Surrogate-model predictions

rutile SnO2 (space group P42/mnm), As on O's site next to N on O's site | surrogate HSE06 | equilibrium binding energy at mid-gap: 2.1 eV
CaF2 (space group Fm-3m), Cd-on-Ca substitution and the Cu_i defect on neighbouring sites | ML-estimated HSE06 | binding energy of the +2 complex: 0.44 eV
4H-SiC, complex of oxygen replacing a carbon atom and a potassium interstitial | ML-HSE06 | binding energy for all-neutral constituents: 1.03 eV
wurtzite GaN (space group P63mc), single N interstitial directly beside C at a site normally held by N | estimated HSE06 | complex binding energy for total charge -1: 0.4 eV
HfSiO4 (space group I41/amd), substitutional In on the Si site next to In substituting for Si | ML-predicted HSE06 | binding energy (positive if they attract) (In_Si(0) + In_Si(+1) → In_Si–In_Si(+1)): 0.5 eV
cubic Y2O3, 1NN complex of one O atom in an interstitial position with the Mo-on-Y substitution | ML-estimated HSE06 | binding energy with pair and constituents neutral: 3.99 eV
zinc-blende ZnSe, substitutional Be on the Zn site directly beside the Lu_Zn substitutional defect | surrogate HSE06 | binding energy when E_F lies at the valence band's top: 0.14 eV
zinc-blende GaSb (space group F-43m), P on Ga's site next to interstitial Ga | ML-HSE06 | charge-conserving binding energy for P_Ga(+2) + Ga_i(+1) → P_Ga–Ga_i(+3): 0.15 eV
HfZrO4 (space group Pc), nearest-neighbour pair of Sr on the Zr sublattice and La occupying one Zr site, an ordered alloy | ML-estimated HSE06 | complex binding energy, La_Zr(-1) + Sr_Zr(-2) → La_Zr–Sr_Zr(-3): -0.28 eV
cubic BN, Zr_B substitutional defect paired with the Ca-on-B substitution at nearest-neighbour distance | surrogate HSE06 | binding energy (positive if they attract) (Ca_B(-1) + Zr_B(0) → Ca_B–Zr_B(-1)): 0.61 eV
ZnTe (space group F-43m), Fe_Zn-Sb_Zn pair | ML-estimated HSE06 | stabilization energy of the pair in Fe_Zn(0) + Sb_Zn(0) → Fe_Zn–Sb_Zn(0): 0.18 eV
monoclinic ZrO2, Ag atom occupying a Zr site next to Sc substituting for Zr | ML-predicted HSE06 | fixed-charge binding energy for Ag_Zr(0) + Sc_Zr(0) → Ag_Zr–Sc_Zr(0): 0.81 eV
diamond, Cr_C-N_C pair | surrogate HSE06 | reaction energy gain for Cr_C(0) + N_C(+1) → Cr_C–N_C(+1): 2.33 eV
bulk 2H-MoS2, As occupying one Mo site immediately neighbouring the V_S defect | ML-predicted HSE06 | defect-pair binding energy for As_Mo(0) + v_S(0) → As_Mo–v_S(0): 0.9 eV
InGaZnO4 (space group P2/m), first-neighbour pair formed by B at a site normally held by Zn and interstitial N, an ordered alloy | surrogate HSE06 | binding energy of the complex formed via B_Zn(+1) + N_i(+3) → B_Zn–N_i(+4): 0.24 eV
rhombohedral LaAlO3 (space group R-3c), substitutional P on the La site directly beside substitutional Re on the Al site | estimated HSE06 | binding energy when E_F lies at the valence band's top: -0.38 eV
Ge-I, O_Ge-Be_i pair | surrogate HSE06 | binding energy for O_Ge(0) + Be_i(+2) → O_Ge–Be_i(+2): 1.73 eV
litharge-type SnO, complex of substitutional Mo on the Sn sublattice and a Cu interstitial | ML-HSE06 | binding energy when E_F lies at mid-gap: -0.06 eV
β-Ga2O3, first-neighbour pair formed by a single N interstitial and W substituting for Ga | ML-predicted HSE06 | binding energy (positive if they attract) (W_Ga(0) + N_i(-1) → W_Ga–N_i(-1)): 0.67 eV
θ-Al2O3, Ca atom occupying an Al site next to Nb replacing an Al atom | surrogate HSE06 | binding energy (positive if they attract) (Fermi level at the conduction band's bottom): -0.17 eV
cuprite Cu2O, Cl on O's site next to F on O's site | estimated HSE06 | binding energy (positive if they attract) (Cl_O(+1) + F_O(+1) → Cl_O–F_O(+2)): -0.39 eV
silicon, Al substituting for Si adjacent to the Cl interstitial | surrogate HSE06 | energy gain upon Al_Si(-1) + Cl_i(+1) → Al_Si–Cl_i(0): 1 eV
monoclinic HfO2, As_Hf substitution paired with Be on the Hf site | ML-estimated HSE06 | E_B (neutral): 2.92 eV
bixbyite In2O3 (space group Ia-3), complex of the Se_O substitutional defect and one As atom in place of a host O atom at nearest-neighbour separation | estimated HSE06 | binding energy (positive if they attract) (As_O(+3) + Se_O(0) → As_O–Se_O(+3)): 0.92 eV